Machine-learning estimates, not calculations

Q: What does ML-estimated r2SCAN+rVV10 give for the AlInP2(001) [zincblende (100)]/ZnP2(001) interface?
A: The separation work is 0.84 J m-2.

Q: What does ML-estimated r2SCAN+rVV10 give for the ErAuSn(110)/MgF2(110) interface?
A: The separation work is 1.16 J m-2.

Task: estimate the ML-estimated r2SCAN+rVV10 result for Pbca ZnSb(010) on P-1 In4Sn3O12(001).
Answer: separation work 1.03 J m-2

Q: What does ML-estimated r2SCAN+rVV10 give for the K(110)–NaTaO3(001) (orthorhombic perovskite type) interface (remark: this method failed a lab check: a work of adhesion's change between two substrates)?
A: The ideal work of separation (W_sep) is 0.77 J m-2.

Q: What does ML-estimated r2SCAN+rVV10 give for the Hf(10-10)/CrO2(110) interface?
A: The separation work is 4.97 J m-2.

Q: What does ML-estimated r2SCAN+rVV10 give for the HfN(100)/Nb3Pt(100) interface?
A: The separation work is 3.28 J m-2.

Task: estimate the ML-estimated r2SCAN+rVV10 result for the Cu(100)/CaCl2(010) interface (remark: this method failed a lab check: work of separation).
Answer: separation work 0.53 J m-2

Task: estimate the ML-estimated r2SCAN+rVV10 result for the Li(111)/DyH2(111) interface.
Answer: separation work 1 J m-2